Surrogate-model predictions

| compound | method | remark | work of interfacial separation [J m-2] |
|---|---|---|---|
| Ga2AsP(100) [zincblende (110)] on a BP(110) substrate | ML-predicted r²SCAN+rVV10 | - | 1.5 |
| F-43m GaAs(100) on F-43m TiCoSb(110) | ML-predicted r²SCAN+rVV10 | - | 1.8 |
| TiSi2(001) [Fddd] on a ZrSi2(021) substrate | ML-predicted r²SCAN+rVV10 | - | 2.6 |
| Al(111) on a BaGeO3(001) substrate | ML-predicted r²SCAN+rVV10 | this method failed a lab check: work of separation | 0.9 |
| Fm-3m Au(111) on Pm-3m ScPt3(100) | ML-predicted r²SCAN+rVV10 | - | 3.2 |
| WB(001) on an Os(10-11) substrate | ML-predicted r²SCAN+rVV10 | - | 5.9 |
| BiOI(001) on a BaZrN2(001) substrate | ML-predicted r²SCAN+rVV10 | - | 0.6 |
| SnSb2Te4(0001) on an AlP(111)B substrate | ML-predicted r²SCAN+rVV10 | - | 0.5 |
| NbTe4(100) on a hexagonal CdS(11-20) substrate | ML-predicted r²SCAN+rVV10 | this method failed a lab check: work of separation | 0.4 |
| PtTe2(0001) on a Ge2Sb2Te5(0001) substrate | ML-predicted r²SCAN+rVV10 | this method failed a lab check: work of separation | 0.4 |
| R-3m B13C2(0001) on R-3m Bi2Te2Se(0001) | ML-predicted r²SCAN+rVV10 | this method failed a lab check: work of separation | 1.2 |
| AlGaN2(110) [wurtzite (10-10)] on a CaAl4O7(11-1) substrate | ML-predicted r²SCAN+rVV10 | - | 2.9 |